{"formula": "SnVCl6", "sg": "P-31c", "xc": "ML-r²SCAN+U+rVV10", "electron effective mass m* [m_e]": 1.05}